Surrogate-model predictions

ML-HSE06 predicts that Na replacing Hf complexed with Se replacing O in baddeleyite-type HfO2 has a binding energy (positive if they attract) (between neutral defects) of 4.08 eV.